Surrogate-model predictions

| Crystal | Case | Method | Result |
|---|---|---|---|
| elemental silicon | Mn_i-Si_i associate | ML-predicted HSE | binding energy (positive if they attract) (Mn_i(0) + Si_i(0) → Mn_i–Si_i(0)) 2.36 eV |
| gallium mononitride | Ba_Ga-Cd_Ga associate | ML-HSE | binding energy (positive if they attract) (Ba_Ga(+1) + Cd_Ga(-1) → Ba_Ga–Cd_Ga(0)) 0.69 eV |